Estimates, from a fitted model

For each compound: ML-estimated incompressibility [GPa]; ML-estimated formation enthalpy [eV/atom]
Bi2 In4 O9 120 -1.7
Nb8 O29 Sr9 120 -3.2
Ge9 N13 Pr1 150 -0.34
Zr2C0.99Ir0.01S 180 -1.6
Fe0.71Co0.29 170 -0.07
MgPCo (P-62m) 120 -0.66
B10Co9Mn3Tm2 230 -0.44
Ba2InCr3O7 120 -2.5